Learned estimates of DFT results for known or invented materials (not first-principles results):

1. R-3m MgAl2Se4(0001)/Pn-3m Ag2S(111): ML-r2SCAN+rVV10 with HSE06 band edges hole barrier from MgAl2Se4 into Ag2S -0.37 eV